Machine-learning estimates, not calculations

α-Al2O3 (space group R-3c), gallium atom occupying an oxygen site next to potassium in place of one aluminum atom by ML-predicted HSE06 => complex binding energy, Ga_O(-1) + K_Al(-2) → Ga_O–K_Al(-3) -0.22 eV
rock-salt MgO, Be_Mg-N_i complex by surrogate HSE06 => binding energy (positive if they attract) (Be_Mg(0) + N_i(0) → Be_Mg–N_i(0)) 1.08 eV
diamond-cubic Ge, Cr on Ge's site next to a vacancy of Ge by ML-estimated HSE06 => energy gain upon Cr_Ge(0) + v_Ge(-1) → Cr_Ge–v_Ge(-1) 1.05 eV
wurtzite GaN, nearest-neighbour pair of a single As atom replacing Ga and one Ga atom in an interstitial position by estimated HSE06 => binding energy (positive if they attract) (As_Ga(+2) + Ga_i(+3) → As_Ga–Ga_i(+5)) -2.6 eV
zinc-blende ZnSe (space group F-43m), Cd on Zn's site next to Li on Zn's site by surrogate HSE06 => binding energy with pair and constituents neutral 0.07 eV
bulk hexagonal BN, manganese on the boron site next to a Sr_B substitution by ML-estimated HSE06 => pair binding energy (Mn_B(+1) + Sr_B(0) → Mn_B–Sr_B(+1)) 1.83 eV
monoclinic ZrO2, As_O substitutional defect and La occupying one Zr site side by side by ML-predicted HSE06 => energy gain upon As_O(+3) + La_Zr(-1) → As_O–La_Zr(+2) 1.15 eV
sinoite (Si2N2O), single Ba atom replacing Si as a nearest neighbour of a single Cl atom replacing O by ML-estimated HSE06 => association energy for Ba_Si(-2) + Cl_O(-1) → Ba_Si–Cl_O(-3) -0.08 eV